Output of a DFT surrogate.

Formula, Space group, Theory, Bulk modulus [GPa]
monoclinic C₁₀H₈Ag₃ClN₂O₄S₂, C2/c, ML-r2SCAN+rVV10, 25
tetragonal CaPt₂Mg₇, I4/mmm, ML-r²SCAN, 56
PtCuGa3, I4mm, ML-r²SCAN, 121
tetragonal LiSrCdInSe₄, I-4, ML-r²SCAN, 38
monoclinic Li₂Tl₇BrCl₁₆, P2₁/c, ML-r2SCAN+rVV10, 21
Sr6V6Si2O25, Imma, ML-r²SCAN, 115
C3H5N2O4PZn, P21/c, ML-r²SCAN, 31
orthorhombic TiHfSi, Fddd, ML-r²SCAN, 146